Surrogate-model predictions

* P3221 SiO2(10-10) on Pnma TlAgTe(100): surrogate r2SCAN+rVV10 interface separation energy 1.16 J/m²
* RbI (110)/AlGaN2 (010) [wurtzite (10-10)] junction: surrogate r2SCAN+rVV10 interface separation energy 0.53 J/m²
* Mn2Au (001)/Pd3Te2 (110) junction: surrogate r2SCAN+rVV10 interface separation energy 2.77 J/m²
* TiO2 (110) (P4_2/mnm)/YI3 (0001) junction: surrogate r2SCAN+rVV10 interface separation energy 0.24 J/m²
* PtAs2 (110)/BaSnO3 (100) junction: surrogate r2SCAN+rVV10 interface separation energy 0.99 J/m²
* ScGe2 (010)/TaAs2 (20-1) junction: surrogate r2SCAN+rVV10 interface separation energy 2.28 J/m²
* P4/mmm CoPt(100) on P213 ZrOS(110): surrogate r2SCAN+rVV10 (remark: this method failed a lab check: work of separation) interface separation energy 1.78 J/m²
* TaB (111)/HoRh (110) junction: surrogate r2SCAN+rVV10 interface separation energy 3.59 J/m²
* HfMo2 (100)/Hf3Te2 (001) junction: surrogate r2SCAN+rVV10 interface separation energy 1.96 J/m²
* I4/mmm Pt2Si(112) on Fm-3m GeTe(100): surrogate r2SCAN+rVV10 (remark: this method failed a lab check: work of separation) interface separation energy 1.38 J/m²
* P-3m1 Co2AlSi2(0001) on P63mc CdBr2(0001) [4H polytype]: surrogate r2SCAN+rVV10 (remark: this method failed a lab check: work of separation) interface separation energy 0.26 J/m²
* NbGe2 (0001)/WS2 (0001) junction: surrogate r2SCAN+rVV10 (remark: this method failed a lab check: work of separation) interface separation energy 0.67 J/m²
* YF3 (010)/SrSe (100) junction: surrogate r2SCAN+rVV10 interface separation energy 0.5 J/m²
* Zr2Si (101)/TbAs (100) junction: surrogate r2SCAN+rVV10 interface separation energy 1.93 J/m²
* I4/mmm Gd2BiO2(001) on Im-3m Mo(110): surrogate r2SCAN+rVV10 interface separation energy 2.95 J/m²
* GeS (100)/TiO2 (100) (P4_2/mnm) junction: surrogate r2SCAN+rVV10 interface separation energy 0.32 J/m²